All values below are estimates from a machine-learned model of what the named method would give, not calculations or measurements. Some random noise has been added.

Note on a nearest-neighbor Wᵢ–Moᵢ pair in 2H-tungsten diselenide: binding energy of the complex for neutral defects (positive if bound) with surrogate HSE06 is 3.4 eV.
For interstitial titanium at the Si(100) face beneath a layer of TaS2 (relaxed from COD 9007815) (remark: an idealized interface), we find the surrogate r²SCAN segregation energy (final minus initial energy as the dopant leaves the semiconductor interior for the best interface site) to be -3.3 eV.
System: a layer of Au(111) on a substrate of Ta2Si(112) with 1.4e15 atoms/cm² of chromium sandwiched between them (remark: not checked against measurements); functional: surrogate r²SCAN; impurity-modified work of separation: 2.80 J/m².
The predicted relaxed adhesion energy (work per area to split the interface, minimized over which surface keeps the impurity) for the interface between Mg(0001) and MoB2(10-14) containing titanium impurities at 5.1e14 cm⁻² (remark: this method has passed no lab check, and failed one on pairs that react), using surrogate r2SCAN+rVV10, is 2.56 J/m².
The predicted binding energy of the complex (neutral pair from neutral constituents, > 0 is attractive) for the complex formed by Ge-site Li and the Ru interstitial in zinc-blende Si0.5Ge0.5 (modeled as an ordered alloy), using surrogate HSE06, is 2.53 eV.
Next is a defect pair of an O-on-Te substitution and an interstitial Ta atom in ZnTe, where surrogate HSE06 puts the binding energy (positive if they attract) (between neutral defects) at about 2.0 eV.
Using surrogate HSE06, we find that the pair binding energy (positive means attraction) for neutral pair from neutral constituents for C on As's site next to Si on As's site in CuAu-I ordered InGaAs2 (P-4m2, an ordered alloy) is about 0.0 eV.
For Ti-terminated Ti2AlC(0001) covered first with 5.2 atoms of sulfur per square nanometre and then with TiN(001) (remark: this method has passed no lab check, and failed one on pairs that react), we find the surrogate r2SCAN+rVV10 relaxed separation work to be about 0.89 J/m².
Next is the niobium interstitial bound to a dopant-vacancy complex of composition Sb4V in Si, where surrogate HSE06 puts the neutral-interstitial binding energy at about 1.09 eV.
Estimated interface segregation energy for ZrNi2Ga (relaxed from COD 1522464) on SiGe(100) with magnesium substituting for Si at the interface (remark: an idealized interface) (surrogate r²SCAN): -1.74 eV.
At the surrogate HSE06 level, the binding energy (positive if they attract) (between neutral defects) for the B(i)–Bi(Si) center in alpha-quartz SiO2 (P3221, #154) is about 4.8 eV.
For a system consisting of the Au(001)/PtCoO2(01-12) stack with phosphorus impurities at 8.1e14 cm⁻² between the layers (remark: this method has passed no lab check, and failed one on pairs that react), the surrogate r2SCAN+rVV10 relaxed work of separation (impurity left on the energetically preferred surface) is about 1.69 J/m².
For a system consisting of a defect pair in 1L-MoSe2 with the chromium adatom next to an adsorbed hafnium atom, the surrogate HSE06 complex binding energy (sum of the two neutral formation energies minus that of the neutral pair) is 2.0 eV.
